Formula  Theory  Remark  Electron barrier [eV]
Fd-3m Fe3O4(100) on Pmc21 InGaN2(100) [wurtzite (11-20)]  ML-r²SCAN+rVV10 with HSE06 band edges  this method failed a lab check  -0.08